A fitted model's guesses for possibly hypothetical materials:

Q: What does ML-r2SCAN meta-GGA give for a Ti3Ag gate electrode on hafnium oxide (remark: a learned potential made the glass; this method failed a lab check)?
A: The effective work function is 3.58 eV.

Task: estimate the ML-r2SCAN meta-GGA result for an AuMg gate electrode on zirconia, with 4.5 interfacial O atoms per nm² (remark: a learned potential made the glass; this method failed a lab check).
Answer: effective work function 4.08 eV

Q: What does ML-r2SCAN meta-GGA give for crystalline Hf3TiC4 on amorphous HfO2 (remark: a learned potential made the glass; this method failed a lab check)?
A: The effective work function is 4.68 eV.

Q: What does ML-r2SCAN meta-GGA give for a crystalline Hf3TaN4 gate electrode on hafnium silicate, with 2 interfacial O atoms per nm² (remark: a learned potential made the glass; this method failed a lab check)?
A: The effective work function is 4.25 eV.

Q: What does ML-r2SCAN meta-GGA give for crystalline RuV on amorphous ZrO2 (remark: a learned potential made the glass; this method failed a lab check)?
A: The effective work function is 4.05 eV.

Task: estimate the ML-r2SCAN meta-GGA result for Fe3Ir on amorphous ZrO2 (remark: a learned potential made the glass; this method failed a lab check).
Answer: effective work function 4.44 eV

Task: estimate the ML-r2SCAN meta-GGA result for a scandium gate electrode on alumina, with 4.5 interfacial O atoms per nm² (remark: a learned potential made the glass; this method failed a lab check).
Answer: effective work function 3.31 eV

Q: What does ML-r2SCAN meta-GGA give for a Fe3In gate electrode on zirconia (remark: a learned potential made the glass; this method failed a lab check)?
A: The effective work function is 4.18 eV.

Q: What does ML-r2SCAN meta-GGA give for a Sc3Ti gate electrode on alumina (remark: a learned potential made the glass; this method failed a lab check)?
A: The effective work function is 3.44 eV.

Task: estimate the ML-r2SCAN meta-GGA result for a Mo3Tl gate electrode on hafnium oxide (remark: a learned potential made the glass; this method failed a lab check).
Answer: effective work function 3.96 eV

Q: What does ML-r2SCAN meta-GGA give for a MoSb gate electrode on hafnium silicate, with 4.5 interfacial O atoms per nm² (remark: a learned potential made the glass; this method failed a lab check)?
A: The effective work function is 4.96 eV.

Task: estimate the ML-r2SCAN meta-GGA result for Mg3Ag on amorphous SiO2 (remark: a learned potential made the glass; this method failed a lab check).
Answer: effective work function 3.38 eV

Q: What does ML-r2SCAN meta-GGA give for a Pt3Lu gate electrode on alumina, with 2 interfacial O atoms per nm² (remark: a learned potential made the glass; this method failed a lab check)?
A: The effective work function is 5.02 eV.

Q: What does ML-r2SCAN meta-GGA give for a LaNb gate electrode on hafnium oxide (remark: a learned potential made the glass; this method failed a lab check)?
A: The effective work function is 3.30 eV.

Task: estimate the ML-r2SCAN meta-GGA result for a LaTi gate electrode on hafnium oxide (remark: a learned potential made the glass; this method failed a lab check).
Answer: effective work function 3.30 eV

Task: estimate the ML-r2SCAN meta-GGA result for a largely disordered PbRh gate electrode on alumina, with 7 interfacial O atoms per nm² (remark: a learned potential made the glass; this method failed a lab check).
Answer: effective work function 5.47 eV

Task: estimate the ML-r2SCAN meta-GGA result for a Ba3As gate electrode on silica (remark: a learned potential made the glass; this method failed a lab check).
Answer: effective work function 2.79 eV

Q: What does ML-r2SCAN meta-GGA give for a Ni3Au gate electrode on hafnium silicate (remark: a learned potential made the glass; this method failed a lab check)?
A: The effective work function is 4.68 eV.

Q: What does ML-r2SCAN meta-GGA give for a Hg3Cd gate electrode on alumina (remark: a learned potential made the glass; this method failed a lab check)?
A: The effective work function is 3.96 eV.

Task: estimate the ML-r2SCAN meta-GGA result for Nb3Mg on amorphous Al2O3 (remark: a learned potential made the glass; this method failed a lab check).
Answer: effective work function 3.47 eV

Q: What does ML-r2SCAN meta-GGA give for crystalline Ta3Hf on amorphous Al2O3 (remark: a learned potential made the glass; this method failed a lab check)?
A: The effective work function is 3.84 eV.

Task: estimate the ML-r2SCAN meta-GGA result for a Be3Tl gate electrode on zirconia, with 7 interfacial O atoms per nm² (remark: a learned potential made the glass; this method failed a lab check).
Answer: effective work function 3.75 eV

Q: What does ML-r2SCAN meta-GGA give for largely disordered Y on amorphous ZrO2 (remark: a learned potential made the glass; this method failed a lab check)?
A: The effective work function is 3.52 eV.

Q: What does ML-r2SCAN meta-GGA give for Sn3Ta on amorphous HfO2 (remark: a learned potential made the glass; this method failed a lab check)?
A: The effective work function is 4.27 eV.

Task: estimate the ML-r2SCAN meta-GGA result for a crystalline Ti3AlN4 gate electrode on alumina (remark: a learned potential made the glass; this method failed a lab check).
Answer: effective work function 3.26 eV

Q: What does ML-r2SCAN meta-GGA give for a Zn3Re gate electrode on hafnium oxide (remark: a learned potential made the glass; this method failed a lab check)?
A: The effective work function is 3.75 eV.

Q: What does ML-r2SCAN meta-GGA give for crystalline Ti3AgC4 on amorphous Al2O3 (remark: a learned potential made the glass; this method failed a lab check)?
A: The effective work function is 3.93 eV.

Q: What does ML-r2SCAN meta-GGA give for W3Mn on amorphous SiO2 (remark: a learned potential made the glass; this method failed a lab check)?
A: The effective work function is 4.20 eV.

Q: What does ML-r2SCAN meta-GGA give for a crystalline gallium gate electrode on alumina, with 7 interfacial O atoms per nm² (remark: a learned potential made the glass; this method failed a lab check)?
A: The effective work function is 4.75 eV.

Q: What does ML-r2SCAN meta-GGA give for crystalline W3TaN4 on amorphous SiO2 (remark: a learned potential made the glass; this method failed a lab check)?
A: The effective work function is 4.95 eV.

Task: estimate the ML-r2SCAN meta-GGA result for a crystalline OsTa gate electrode on zirconia (remark: a learned potential made the glass; this method failed a lab check).
Answer: effective work function 3.97 eV

Task: estimate the ML-r2SCAN meta-GGA result for CrTc on amorphous SiO2 (remark: a learned potential made the glass; this method failed a lab check).
Answer: effective work function 4.09 eV